Read every value below as a machine-learned estimate of what the stated method would give, not as a calculation or measurement. Some random noise has been added.

Going by ML-r²SCAN+rVV10, the work of separation (relaxed separated slabs minus the joined interface, per unit area, with the impurity on its preferred side) for an overlayer of In(101) on TaN(10-10) (tungsten carbide structure) with 1.00 ML of H at the buried interface (remark: this method has passed no lab check, and failed one on pairs that react) should be 0.31 J m-2.
With exchange and correlation described by ML-r²SCAN+rVV10, the work of adhesion (energy per area to part the interface into relaxed surfaces, leaving the impurity where the energy is lower) for Ag(111) on Ta3N5(011) (pseudobrookite type) with H at an areal density of 12.5 nm^-2 trapped beneath the film (remark: this method failed its lab check) is 0.5 J m-2.
With the ML-r²SCAN+rVV10 functional, the separation energy per unit area (after relaxation, impurity kept on the side that minimizes the energy) for RuAl(110) bonded to ZrO2(111) (baddeleyite structure) with 4.0 atoms/nm² of P in between (remark: this method failed a lab check: a work of adhesion's change between two substrates) works out to 0.5 J m-2.
With exchange and correlation described by ML-r2SCAN meta-GGA, the separation energy per unit area (after relaxation, impurity kept on the side that minimizes the energy) for the Ru(0001)/PdCoO2(01-12) (delafossite type) junction incorporating N at a coverage of 0.58 ML (remark: not checked against measurements) is 1.25 J m-2.
In ML-r2SCAN meta-GGA, the relaxed work of adhesion associated with Pd(001) in contact with MoC(10-10) (tungsten carbide type) across an interface containing 13.6 atoms of F per square nanometre (remark: not checked against measurements) is 0.00 J m-2.
The relaxed work of separation (impurity left on the energetically preferred surface) obtained with ML-r²SCAN+rVV10 for the Mo(110)/LaAlO3(10-10) (rhombohedral perovskite type) interface after the addition of B at an areal density of 10.7 nm^-2 (remark: this method failed a lab check: a work of adhesion's change between two substrates) is 1.98 J m-2.
What does ML-r²SCAN+rVV10 give for the separation energy per unit area (after relaxation, impurity kept on the side that minimizes the energy) of the TiN(001)/TaN(110) (rock salt structure) interface with Cr at 13.8 atoms per nm² (remark: this method has passed no lab check, and failed one on pairs that react)? about 3.3 J m-2.
For a system consisting of TiN(001)/CaF2(110) (fluorite type) with Mn at a dose of 2.4e14 cm^-2 between film and substrate (remark: this method failed a lab check: a work of adhesion's change between two substrates), the ML-r²SCAN+rVV10 work of separation after relaxation is 1.0 J m-2.
According to ML-r2SCAN meta-GGA, the impurity-modified work of separation for the Fe(110)/Pd-ended PdCoO2(0001) (delafossite type) stack with Mn at a dose of 1.5e14 cm^-2 between the layers (remark: not checked against measurements) equals about 4.4 J m-2.
Question: For Ti(0001)/CaF2(111) (fluorite type) with 1.2e15 N atoms per square centimetre between film and substrate (remark: this method failed a lab check: a work of adhesion's change between two substrates), what is the work of separation (relaxed separated slabs minus the joined interface, per unit area, with the impurity on its preferred side) in ML-r²SCAN+rVV10? Answer: 0.6 J m-2.
In this work, the separation energy per unit area (after relaxation, impurity kept on the side that minimizes the energy) for a layer of Sn(100) on a substrate of NbO(110) (niobium monoxide type) with 12.0 atoms/nm² of Cl sandwiched between them (remark: not checked against measurements) at the ML-r2SCAN meta-GGA level is about 0.33 J m-2.
The ML-r2SCAN meta-GGA number for the interfacial work of separation (both surfaces relaxed, impurity retained by the one that binds it more strongly) of the Cu(111)/BaO-ended BaZrO3(001) (cubic perovskite type) interface after the addition of 0.30 ML of S (remark: not checked against measurements) is 0.50 J m-2.
In the ML-r²SCAN+rVV10 description of an overlayer of Na(110) on OsB2(110) (ruthenium diboride type) with H at 3.6 atoms per nm² at the buried interface (remark: this method has passed no lab check, and failed one on pairs that react), the separation energy per unit area (after relaxation, impurity kept on the side that minimizes the energy) is about 1.8 J m-2.
Based on ML-r²SCAN+rVV10, the relaxed separation energy per unit area for a film of TiAl(101) on Al-ended V2AlC(0001) (211 MAX type) with H at a coverage of 1/3 ML at the interface (remark: this method has passed no lab check, and failed one on pairs that react) is estimated at 2.2 J m-2.
At the ML-r²SCAN+rVV10 level, the relaxed separation work for an interface holding S at a dose of 1.2e15 cm^-2 between Cd(0001) and CoSi(110) (FeSi type) (remark: this method has passed no lab check, and failed one on pairs that react) is 0.98 J m-2.
Note on Sn(100) on NbO(110) (niobium monoxide type) with C impurities at 1.0e15 cm⁻² between them (remark: not checked against measurements): separation energy per unit area (after relaxation, impurity kept on the side that minimizes the energy) with ML-r2SCAN meta-GGA is 0.74 J m-2.
The short answer is that the ML-r2SCAN meta-GGA interfacial work of separation (both surfaces relaxed, impurity retained by the one that binds it more strongly) for Au(001) on NaCl(001) (rock salt type) with C at a dose of 9.0e14 cm^-2 between them (remark: not checked against measurements) is about 0.0 J m-2.
